1. Al₃PdBa [Cmcm], (101)-oriented surface: ML-r2SCAN work function Φ 3.38 eV
2. TlHf₄C₃ [P6₃/mmc], (10-13)-oriented surface: ML-r2SCAN work function Φ 3.59 eV
3. Tl₂YSr [P4/mmm], (102)-oriented surface: ML-r2SCAN work function Φ 3.21 eV
4. Ni3As [I-4], (100) surface: ML-r2SCAN work function Φ 4.77 eV
5. SnY₃ [Pm-3m], (310)-oriented surface: ML-r2SCAN work function Φ 3.18 eV
6. ScCaMg [R-3m], (10-11)-oriented surface: ML-r2SCAN work function Φ 2.99 eV
7. Pr₃CAu [Pm-3m], (221)-oriented surface: ML-r2SCAN+rVV10 work function Φ 2.63 eV
8. Tc₅Sr₄O₁₅ [P4/m], (001)-oriented surface: ML-r2SCAN work function Φ 3.54 eV